Estimated by a model fitted to DFT

ML-HSE06 gives the B_Hf-W_Hf pair in monoclinic HfO2 a fixed-charge binding energy for B_Hf(-1) + W_Hf(+1) → B_Hf–W_Hf(0) of 0.67 eV.
estimated HSE06 gives Zr on the La sublattice and substitutional Ti on the La site on neighbouring sites in hexagonal La2O3 (remark: shallow levels aren't counted) a distance of the +2/+1 level below the conduction band of 1.42 eV.
ML-predicted HSE06 gives a vacancy of O next to interstitial N in β-Ga2O3 (remark: shallow levels aren't counted) an energy of the +1/-1 transition above the valence band top of 3.59 eV.
ML-HSE06 predicts that the Sb monovacancy directly beside the Ta_Ga substitutional defect in zinc-blende GaSb has a binding energy of the neutral pair of 0.54 eV.
estimated hybrid DFT (HSE06) predicts that a scandium substitutional on silicon paired with an interstitial vanadium atom in 4H-SiC (P63mc) (remark: shallow levels aren't counted) has an ε(0/-) − E_v of 2.73 eV.
estimated HSE06 gives the Fe_In-Ga_In complex in c-In2O3 a neutral binding energy of -0.02 eV.
ML-predicted HSE06 predicts that a complex of substitutional Fe on the Sn sublattice and a vacant Sn site in alpha-SnO (P4/nmm) (remark: shallow levels aren't counted) has a 0/-1 thermodynamic level (from VBM) of 0.14 eV.
ML-estimated HSE06 predicts that the S_O-Mn_i complex in MgO (Fm-3m) has a binding energy when E_F lies at the valence band's top of -0.86 eV.
surrogate HSE06 predicts that the Ag_W-Ga_W pair in bulk 2H-WS2 has a stabilization energy of the pair in Ag_W(0) + Ga_W(0) → Ag_W–Ga_W(0) of 0.72 eV.
estimated HSE06 predicts that a silver atom occupying a zirconium site next to an extra, interstitial potassium atom in Hf0.5Zr0.5O2 in hafnia's polar orthorhombic form, with Hf and Zr in alternate (001) planes has a binding energy for Ag_Zr(0) + K_i(+1) → Ag_Zr–K_i(+1) of 0.56 eV.
ML-predicted HSE06 predicts that Te on S's site next to interstitial Be in molybdenite (MoS2) (P63/mmc) has a binding energy (positive if they attract) (between neutral defects) of 0.09 eV.
ML-predicted HSE06 predicts that the 1NN complex of the Cu interstitial with Cd occupying one Ga site in wurtzite GaN has a binding energy (positive if they attract) (between neutral defects) of 3.54 eV.
ML-estimated HSE06 gives the nearest-neighbour configuration of one P atom in place of a host Ge atom and S occupying one Ge site in germanium a binding energy (positive if they attract) (Fermi level at the valence band's top) of 0.17 eV.
ML-estimated HSE06 gives Au on Si's site next to Zn on Si's site in diamond cubic Si (Fd-3m) (remark: shallow levels aren't counted) a ε(+1/0) − E_V of 0.14 eV.
ML-r2SCAN gives Sb in interstitial configuration with charge +1 in AlN (wurtzite) a diffusion barrier of 1.54 eV.
ML-estimated HSE06 gives the B_Al-V_O pair in α-Al2O3 (remark: shallow levels aren't counted) a ε(-1/-2) above the valence band maximum of 7.03 eV.
ML-estimated HSE06 gives substitutional Y on the Ge sublattice paired with a C interstitial in quartz-type GeO2 (remark: shallow levels aren't counted) a (0/-1) level measured from the valence band maximum of 4.08 eV.
surrogate HSE06 gives Mg at a site normally held by In next to one B atom in place of a host Ga atom in InGaZnO4 (P2/m) (an ordered alloy) (remark: shallow levels aren't counted) a 0/-1 level relative to the VBM of 0.71 eV.
ML-HSE06 gives the 1NN complex of a single Ni interstitial with As at a site normally held by C in diamond a stabilization energy of the pair in As_C(+1) + Ni_i(0) → As_C–Ni_i(+1) of 0.18 eV.
surrogate HSE06 predicts that Zn on the Y sublattice immediately neighbouring the Mn_i defect in bixbyite Y2O3 has a binding energy (attraction positive) for Zn_Y(0) + Mn_i(+4) → Zn_Y–Mn_i(+4) of 1.31 eV.
ML-HSE06 gives diffusing Si interstitials in the -2 charge state in zinc-blende AlAs a hopping barrier for long-range diffusion of 1.09 eV.
estimated HSE06 predicts that the Hf_Si-Y_Si complex in α-quartz SiO2 (P3221) has a complex binding energy with E_F at the valence band's top of 0.6 eV.
ML-estimated r2SCAN gives Pd atom at an interstitial site, q = +1 in Sc2O3 (Ia-3) (bixbyite) a kinetic barrier to long-range diffusion of 1.11 eV.
ML-HSE06 predicts that the 1NN complex of S at a site normally held by O with one P atom in place of a host Si atom in zircon-type ZrSiO4 has a binding energy for P_Si(-1) + S_O(0) → P_Si–S_O(-1) of 0.82 eV.
ML-predicted HSE06 predicts that a nearest-neighbor pair of Sc on the Zn site and Mn at a Zn site in wurtzite ZnO (P63mc) (remark: shallow levels aren't counted) has an energy of the +2/+1 transition above the valence band top of 0.49 eV.
ML-HSE06 gives one Co atom in an interstitial position in the first coordination shell of Mn occupying one Zr site in monoclinic ZrO2 (remark: shallow levels aren't counted) a -2/-3 ionization level above the VBM of 4.99 eV.
estimated HSE06 predicts that Zr migration by the interstitial mechanism in CdTe (F-43m) (zinc-blende, charge +2) has a migration barrier of 1.21 eV.
estimated HSE06 predicts that the P_F-F_i complex in fluorite CaF2 has a neutral binding energy of 4.14 eV.
ML-HSE06 predicts that a Cr_i interstitial beside carbon replacing a nitrogen atom in beta-Si3N4 has a complex binding energy for total charge +1 of 1.97 eV.
ML-estimated HSE06 predicts that interstitially diffusing Cr with charge +1 in Cu2O (Pn-3m) (cuprite) has a rate-limiting migration barrier of 0.52 eV.
ML-predicted HSE06 gives an O interstitial beside substitutional Cl on the Se sublattice in cubic ZnSe a binding energy at E_F = the valence band's top of 0.22 eV.
ML-estimated r2SCAN gives interstitial S diffusion in GaP (F-43m) (zinc-blende, charge +2) a migration barrier of 1.51 eV.